# Estimates from a network trained on simulations for possibly hypothetical materials (not first-principles results)

Cr3Ta on amorphous ZrO2 | ML-r²SCAN (remark: a learned potential made the glass; this method failed a lab check) | WF_eff 4.04 eV
MoTa on top of a-HfSiO4, with 4.5 interfacial O atoms per nm² | ML-r²SCAN (remark: a learned potential made the glass; this method failed a lab check) | WF_eff 4.42 eV
crystalline HfTaN2 on amorphous Al2O3 with 4.5 O/nm² between them | ML-r²SCAN (remark: a learned potential made the glass; this method failed a lab check) | WF_eff 4.50 eV
largely disordered ZrTi on top of a-Al2O3, with 4.5 interfacial O atoms per nm² | ML-r²SCAN (remark: a learned potential made the glass; this method failed a lab check) | WF_eff 3.55 eV